Pbcn Rh2O3(100) on P63mc ZnO(11-20), fit 2 was studied in ML-r²SCAN+rVV10 with HSE06 band edges, where its hole barrier from Rh2O3 into ZnO equals 0.97 eV.